| Compound | Space group | Functional | Predicted band-gap energy [eV] |
|---|---|---|---|
| As$_2$Te | #164 | ML-HSE06 hybrid DFT | 0.00 |